# Surrogate-model predictions for real and hypothetical materials (not first-principles results)

When intermetallic Y2PtGa (Amm2) is calculated with ML-r2SCAN, quasi-harmonic to first order, the r2SCAN-calculated average linear thermal expansivity at room temperature is 12 ppm/°C.